ML estimates for real and hypothetical materials (not simulated directly)

InPt2Y (P4/mmm) by ML-r2SCAN meta-GGA -> estimated band gap 0.00 eV
Be3Hf3C2N4 (R3m) by ML-DFT (PBEsol) -> resistivity ρ at 300 K 30.4 μΩ-cm
rhombohedral LaAlO3(10-14) covered by orthorhombic BaZnF4(110) by ML-r2SCAN+rVV10 (remark: this method failed a lab check) -> work of separation W_sep 1.65 J m-2
melt-quenched amorphous Al0.94Sc0.06O0.409N0.727 by ML-r2SCAN+rVV10 (remark: a learned potential made the glass) -> ρ 3.13 g/cm^3